Machine-learning estimates, not calculations

Formula & Functional & Remark & Interfacial work of separation [J/m^2] \\
\hline
XeF$_{3}$(11$\bar{1}$) with a TlI(001) overlayer & ML-r²SCAN+rVV10 & - & 0.27 \\
CoSn$_{2}$(110) with a Pd$_{3}$Te$_{2}$(010) overlayer & ML-r²SCAN+rVV10 & - & 1.96 \\
R-3m Bi(0001) on R-3m KLaS2(10-11) & ML-r²SCAN+rVV10 & this method failed a lab check: work of separation & 0.3 \\
Fm-3m NdSb(100) on Pm-3m ZrIr3(100) & ML-r²SCAN+rVV10 & - & 3.14 \\